Ge(111) covered by LaRh2; ML-r²SCAN with HSE06 band edges (remark: this method failed a lab check); n-SBH 0.52 eV
Sc3CoC4 on Si(001); ML-r²SCAN with HSE06 band edges (remark: this method failed a lab check); n-SBH 0.23 eV
CdTe(001) covered by Fe2P; ML-r²SCAN with HSE06 band edges (remark: this method failed a lab check); n-SBH 0.45 eV
HfW2 on N-terminated diamond(110); ML-r²SCAN with HSE06 band edges (remark: this method failed a lab check); n-SBH 2.83 eV
BeTe(110) covered by LaTe; ML-r²SCAN with HSE06 band edges (remark: this method failed a lab check); n-SBH 1.51 eV
Ta2AlC on InP(001); ML-r²SCAN with HSE06 band edges (remark: this method failed a lab check); n-SBH 0.20 eV
ZnO(000-1) covered by VSb2; ML-r²SCAN with HSE06 band edges (remark: this method failed a lab check); n-SBH 0.38 eV
ZnO(10-10) covered by Sc2Pt; ML-r²SCAN with HSE06 band edges (remark: this method failed a lab check); n-SBH -0.25 eV
β-Ga2O3(010) covered by La3Sn7; ML-r²SCAN with HSE06 band edges (remark: this method failed a lab check); n-SBH 0.28 eV
O-terminated diamond(001) covered by HfGe; ML-r²SCAN with HSE06 band edges (remark: this method failed a lab check); n-SBH 3.00 eV
BeAu on InGaAs2(001); ML-r²SCAN with HSE06 band edges (remark: this method failed a lab check); n-SBH 0.01 eV
Lu3Si5 on O-terminated diamond(111); ML-r²SCAN with HSE06 band edges (remark: this method failed a lab check); n-SBH 3.43 eV
ScPt3 on GaN(10-10); ML-r²SCAN with HSE06 band edges (remark: this method failed a lab check); n-SBH 1.04 eV
YIr on InP(110); ML-r²SCAN with HSE06 band edges (remark: this method failed a lab check); n-SBH 0.16 eV
O-terminated diamond(001) covered by ScPd3; ML-r²SCAN with HSE06 band edges (remark: this method failed a lab check); n-SBH 3.59 eV
VP on c-BN(110); ML-r²SCAN with HSE06 band edges (remark: this method failed a lab check); n-SBH 3.12 eV